# Output of a DFT surrogate for materials that may not exist (not simulated directly)

## amorphous Ni64Ge21Ti15 oxide
ML-r2SCAN+rVV10 results
remark: a learned potential made the glass
E: 100 GPa

## amorphous Hf54Ti25Si21 oxide
ML-r2SCAN+rVV10 results
remark: a learned potential made the glass
E: 120 GPa